Machine-learning estimates, not calculations

## monoclinic HfO2 (P21/c), complex of an As atom occupying an O site and Zr on the Hf site
ML-HSE06 results
remark: shallow levels aren't counted
+7/+5 level, VBM-referenced: 0.9 eV